Predictions of a model fitted to DFT for real and hypothetical materials (not calculations)

Crystal  Symmetry  Theory  ε(0)
ZnTe2O5  C2/c  ML-r2SCAN  17.7